Surrogate-model predictions

CSi (space group F-43m, #216), indium hopping between interstitial positions, 3C, q = +3
functional: ML-estimated DFT (r2SCAN)
migration barrier: 2.85 eV